Estimated by a model fitted to DFT

| compound | system | method | result |
|---|---|---|---|
| AlN | Nb-Sc pair (NbAl–ScAl) | ML-estimated hybrid DFT (HSE06) | binding energy of the complex (positive = bound) for neutral defects 0.31 eV |
| AsGa | Ag-N pair (AgGa–NAs) | ML-estimated hybrid DFT (HSE06) | binding energy of the complex (positive = bound) for (Ag_Ga-N_As)^{-} formed from Ag_Ga^{-} + N_As^{0} 0.53 eV |